Estimates, from a fitted model

Each compound, then its ML-estimated mean atomic volume [Å^3]
Na9Sm5B2 is 34.8
NaMgVO4 is 11.96
Na6Ti2Ga3As6P2 is 23.1
Y6Si2Ta is 26.1
Zr2TlSe6 is 26.4
MgB2O4 is 8.57
Tb2SiCO7 [P-1, #2] is 11.59
HfPN3 is 10.68